ML estimates for real and hypothetical materials (not first-principles results).

## non-crystalline Si<sub>15.2</sub>Al<sub>12.6</sub>Y<sub>9.2</sub>O<sub>63</sub>
ML-r²SCAN with HSE06's shift results
remark: a learned potential made the glass; this method failed a lab check
estimated Tauc gap: 6.4 eV

## amorphous Sb27In4Se69
ML-r²SCAN with HSE06's shift results
remark: a learned potential made the glass; this method failed a lab check
estimated Tauc gap: 1.2 eV

## amorphous Zr65Ni25Hf10 oxide
ML-r²SCAN with HSE06's shift results
remark: a learned potential made the glass; this method failed a lab check
estimated Tauc gap: 4.8 eV

## non-crystalline titanium-tin-selenium (24 at.% Ti, 21 at.% Sn and 55 at.% Se)
ML-r²SCAN with HSE06's shift results
remark: a learned potential made the glass; this method failed a lab check
estimated Tauc gap: 1.4 eV

## non-crystalline Al<sub>23.5</sub>Hf<sub>8.9</sub>Zr<sub>4.8</sub>O<sub>62.8</sub>
ML-r²SCAN with HSE06's shift results
remark: a learned potential made the glass; this method failed a lab check
estimated Tauc gap: 5.6 eV

## amorphous Hf44Al37Ge19 oxide
ML-r²SCAN with HSE06's shift results
remark: a learned potential made the glass; this method failed a lab check
estimated Tauc gap: 5.4 eV

## non-crystalline arsenic-tellurium-selenium (43 at.% As, 28 at.% Te and 29 at.% Se)
ML-r²SCAN with HSE06's shift results
remark: a learned potential made the glass; this method failed a lab check
estimated Tauc gap: 1.0 eV

## non-crystalline P<sub>13</sub>Si<sub>11.7</sub>B<sub>7.8</sub>O<sub>67.5</sub>
ML-r²SCAN with HSE06's shift results
remark: a learned potential made the glass; this method failed a lab check
estimated Tauc gap: 7.7 eV